# Surrogate-model predictions for real and hypothetical materials (not first-principles results)

Within ML-r2SCAN+rVV10, TiRu(110) on a zinc oxide (10-10) substrate (remark: this method failed a lab check) is found to have a work of separation W_sep of 2.64 J m⁻². Within ML-HSE06 hybrid DFT, SrCa2O3 (Immm) is found to have an electronic part of the relative permittivity (εel) of 3.35. a-SiAsSeS (atomic ratio Si:As:Se:S = 9:60:14:17) was studied in an ML model of a learned potential, where its mass per unit volume equals 3.75 g/cm^3. Within ML-r2SCAN meta-GGA, niobium dissolved at low concentration in elemental tin (Fd-3m) is found to have a ΔH_sol (elemental solute reference) of 2.75 eV. The (11-2) face of titanium tritelluride (P2_1/m) was studied in ML-r2SCAN meta-GGA, where its r2SCAN-calculated hydrogen adsorption energy ΔE_H equals 0.38 eV. a Sb2AsS2(20-1)/tetragonal lead titanate (100) heterostructure was studied in ML-r2SCAN+rVV10 with HSE06 band edges, where its ΔEv (Sb2AsS2 relative to PbTiO3) equals 1.82 eV. Within an ML model of a dielectric-dependent hybrid + spin-orbit coupling, the bismuth scandate–LaAlxIn1−xO3 (x = 0.75) heterointerface, strained to BiAl0.75Lu0.25O3 (001) (remark: this method failed a lab check) is found to have a ΔEv (BiScO3 relative to LaAl0.75In0.25O3) of 1.16 eV. Within ML-r2SCAN meta-GGA, LiLa3Sc9Fe3Pd7 (Pm) is found to have an incompressibility of 75 GPa. Na3VCl2F6 (C2/m) was studied in ML-r2SCAN meta-GGA, where its predicted band gap equals 1.42 eV. Within ML-r2SCAN+rVV10, Fm-3m CoSi2(110) on P63/mmc Ta4AlC3(0001) (remark: this method failed a lab check) is found to have a work of separation W_sep of 4.59 J m⁻². monolayer SnO on Rh(100) was studied in ML-r2SCAN+rVV10, where its unrelaxed work of separation W_sep equals 2.68 J m⁻². The (111) face of TiW7 (Im-3m) was studied in ML-r2SCAN meta-GGA, where its surface energy equals 3.64 J m⁻². Within ML-r2SCAN+rVV10, MgP8N14 (Cmce) is found to have a rigidity modulus of 108 GPa. Within ML-r2SCAN meta-GGA, CaZn2NiSn8P4 (I4/mmm) is found to have a free-carrier plasma frequency of 3.72 eV. Within ML-r2SCAN meta-GGA, CaMg2P2 (P-3m1) is found to have a total (electronic + ionic) dielectric constant of 13.4. indium(101) on a ruthenium(0001) substrate was studied in ML-r2SCAN+rVV10 (remark: this method failed a lab check), where its work of separation W_sep equals 2.97 J m⁻².